Surrogate-model predictions for materials that may not exist (not simulated directly):

Calculations on orthorhombic La4V3Sb2Au5O20 (No. 65) with ML-r2SCAN+U and HSE06 yield an electronic permittivity of 5.04.